Output of a DFT surrogate for materials that may not exist (not calculations):

ML-HSE06 on a learned potential's paths run on La2O3 (C2/m), O migration by the vacancy mechanism, charge: 2, path: the easiest finished: diffusion barrier = 0.5 eV
ML-r2SCAN+rVV10 run on C12H14N2O2S4 (P21/c) finished: formation energy per atom = -0.1 eV/atom
ML-r2SCAN run on amorphous Mo55Ta29Hf16 oxide (remark: a learned potential made the glass) finished: dielectric constant κ (static) = 14
ML-r2SCAN run on KTaSi3O9 (P-6c2), (10-12) surface, from the bulk band edges finished: ionization potential = 7.8 eV